Estimates, from a fitted model

ML-estimated lattice constant a [angstroms]:
hexagonal Ta3YS6 (P63/mcm, hexagonal) 6.8
tetragonal MgBa2SO6 (I4/m, tetragonal) 7.5
cubic TaSiNi (F-43m, cubic) 5.91
Yb2Sb0.96P0.04O2 (I4/mmm) 3.87
hexagonal Mg0.97Pb0.03 (P63/mmc, hexagonal) 5.52
GdPt2.42Fe0.58 (R-3m) 4.51
hexagonal Pr4AlY (P6/mmm, hexagonal) 7.1
Zr0.14Ti2.86SiC2 (P63/mmc) 3.08
tetragonal Be5Cr3Cl19 (I4cm, tetragonal) 8.3
tetragonal Mn2SbO9P2 (I4cm, tetragonal) 9.0
rhombohedral CuFe0.95Mn0.05O2 (R-3m, rhombohedral) 3.14
hexagonal Rb2GeMo3O8 (P63mc, hexagonal) 8.5
tetragonal DyAsS4 (I41/acd, tetragonal) 9.3
tetragonal PdBaCa2O5 (P4/mbm, tetragonal) 7.6
tetragonal SrMg1.1Ga0.9 (P4/nmm, tetragonal) 6.01
tetragonal Ag2CoSiS4 (I-42m, tetragonal) 5.65
tetragonal TmB2Pd2 (I4/mmm, tetragonal) 4.41
cubic PtIrAgO4 (Fd-3m, cubic) 8.9
tetragonal La7Ni1.5Si0.5Zn (P4/mbm, tetragonal) 12.1
cubic Ni7Yb4As6 (Im-3m, cubic) 6.3
tetragonal B5H2Na3O10 (P41212, tetragonal) 9.7
PtSi3 (P42/mnm) 5.21
Sm0.3Ce2.7GaN0.95 (Pm-3m) 5.77
trigonal Pt2GdBi2 (P-3m1, trigonal) 5.09